Estimates for ideal, clean interfaces

Fm-3m MgS(100) on F-43m LiAlSi(100) by estimated r²SCAN+rVV10 -> work of separation (WoS) 0.66 J m⁻²